* Ti17W16B32O17 (P-6m2): ML-DFT-r2SCAN shear modulus 156 GPa
* AgMg2InSe4 (I-42m), (102) surface, from the bulk band edges: ML-r²SCAN+rVV10 ionization energy 6.1 eV
* Mg8Cu2Au (C2/m): ML-DFT-HSE06 estimated band gap 0.0 eV
* C-ended Ti3AlC(001)–Ru(0001) interface: ML-r²SCAN+rVV10 (remark: this method failed a lab check) work of separation 4.6 J/m²
* (100) NbSi surface (Cmmm): ML-DFT-r2SCAN work function 4.1 eV
* Pd2Pt3Al2 (C2/m): ML-DFT-r2SCAN plasma frequency 5.1 eV
* a-Si0.69Al0.22La0.09O1.342N0.335: ML-DFT-r2SCAN (remark: a learned potential made the glass) estimated gap with tail states 3.5 eV
* C6H10Si3 (P1): ML-r²SCAN+rVV10 formation energy -0.1 eV/atom
* Fd-3m TiW(100) [bcc (100)] on F-43m CuI(110): ML-r²SCAN+rVV10 with HSE06 band edges (remark: this method failed a lab check) electron barrier 1.3 eV
* a-(SiO2)0.59(TiO2)0.41: an ML model of a learned potential density 2.8 g/cm³
* Hf3GeZn2Mn3 (P-62m): ML-DFT-r2SCAN bulk modulus 111 GPa
* (110) Pd6Au5Ga surface (I-4m2): ML-DFT-r2SCAN surface energy 1.4 J/m2
* HoTi3Sn (P4/nmm): ML-DFT-r2SCAN (remark: 4f levels left out) estimated band gap 0.0 eV
* ThO2(111)–Cu3Au(111) interface: ML-r²SCAN+rVV10 with HSE06 band edges electron barrier 2.7 eV
* (001) Ti2GaGeC surface (P-4m2): ML-DFT-r2SCAN adsorption energy of HCOO by r2SCAN -1.5 eV
* Ba2ReAs4F21 (P2_1): ML-r²SCAN+rVV10 and HSE06 static dielectric constant 7
* InCuP3 (C2/m): ML-DFT-r2SCAN hole mass 0.6 m_e
* PbHf0.5Ge0.5O3–LaGaO3 heterointerface, coherently strained to (001)-oriented SrTiO3: an ML model of a dielectric-dependent hybrid+SOC (remark: this method failed a lab check) hole barrier from the first layer into the second 0.9 eV
* Ti2Se5 (P31m): ML-r²SCAN+rVV10 formation energy -1.1 eV/atom
* Pd4Se(001)/cubic LaAlO3(110) interface: ML-r²SCAN+rVV10 with HSE06 band edges (remark: this method failed a lab check) electron barrier 1.7 eV
* Sr6Ga2O (Cmcm): ML-DFT-r2SCAN estimated band gap 0.0 eV
* amorphous Fe57B35Si8: ML-DFT-r2SCAN (remark: a learned potential made the glass; the modulus is about 15% above a fully relaxed glass's) Young's modulus 217 GPa
* K2Sc3InSe6S3 (P2/c), (010) surface: ML-r²SCAN+rVV10 surface energy 0.4 J/m2
* AlN (F-43m), O on N's site: ML-DFT-HSE06 (remark: further charges may be stable) transition level above valence band (+1/0) 4.5 eV
* c-BN(110) with a NiB overlayer: ML-r²SCAN with HSE06 band edges (remark: this method failed a lab check) electron barrier 2.9 eV
* CoSb2Se4 (Fd-3m): ML-r²SCAN+rVV10 shear modulus 17 GPa
* Zn3(CN2)2(OH)F (Imm2): ML-r²SCAN+rVV10 hole mass 2.5 m_e
* magnesium (I4/mmm), silicon dissolved at low concentration: ML-DFT-r2SCAN heat of solution from its element 0.1 eV
* (20-21) V2Os7C surface (P-6m2): an ML model of the study of adsorption in HSE06 (starting from r²SCAN's structures) adsorption energy of S by HSE06 -3.0 eV
* Sr3Al electrode on amorphous ZrO2: ML-DFT-r2SCAN (remark: a learned potential made the glass; this method failed a lab check) effective work function 3.5 eV
* Cd0.375Mg0.625S0.0625Te0.9375–CdMgTe (75% Cd) heterointerface, coherently strained to (001)-oriented MgTe: ML-HSE06+SOC (remark: this method failed a lab check) electron barrier from the first layer into the second -0.3 eV
* Rb2SrMgBi2 (Pmc2_1): ML-DFT-HSE06 estimated band gap 0.6 eV